Calculated results with some random noise added

Calculations on Ge on the Si sublattice paired with interstitial F at nearest-neighbour distance in 4H-SiC with approximate HSE06 yield a binding energy at E_F = the valence band's top of -0.23 eV.
Calculations on the F_O-N_O complex in monoclinic HfO2 with approximate HSE06 yield a 0/-1 level relative to the VBM of 5.64 eV.
Calculations on a nearest-neighbor pair of a Zn_i interstitial and a N_O substitution in zincite (ZnO) with approximate HSE06 yield a binding energy for N_O(0) + Zn_i(+2) → N_O–Zn_i(+2) of 0.31 eV.
With approximate HSE06, we obtain for boron substituting for magnesium paired with a fluorine atom occupying an oxygen site in rock-salt MgO (remark: B_Mg–F_O can rearrange into a lower defect) a 0/-1 charge-state transition energy above the VBM of 6.64 eV.
Calculations on C in interstitial configuration in the 0 charge state in ZnSe (zinc-blende, unpaired electrons: 2) with approximate r2SCAN (remark: If the spin changes on the way, to 0 unpaired electrons, the barrier in r2SCAN could be as low as 0.99 eV; If the spin changes on the way, to 0 unpaired electrons, the barrier in HSE06 could be as low as 0.88 eV; In r2SCAN, in the smaller cell, this record's own spin lies at only 0.86 eV at the highest saddle of the path with 0 unpaired electrons) yield a migration energy (in all three dimensions) of 1.57 eV.
With approximate HSE06, we obtain for a Ti atom occupying a Ga site beside Be at a Ga site in β-Ga2O3 [C2/m] a binding energy of the pair in charge state -1 of 0.04 eV.
With approximate HSE06, we obtain for Zn occupying one Si site with Zn on the Si sublattice as its nearest neighbour in diamond cubic Si [Fd-3m] a 0/-1 level, VBM-referenced of 0.41 eV.
With approximate HSE06, we obtain for the nearest-neighbour configuration of the O interstitial and substitutional Si on the Hf site in Hf0.5Zr0.5O2 in hafnia's polar orthorhombic form, with Hf and Zr in alternate (001) planes a binding energy (positive if they attract) (between neutral defects) of 1.26 eV.